GaCoPt2 in No. 139; ML-r²SCAN; heat of formation: -0.44 eV/atom
ZnMgSe2 in No. 156, Al-on-Mg substitution (AlMg); ML-DD-RSH-CAM (remark: further charges may be stable); (0/+) CTL above the VBM: 3.48 eV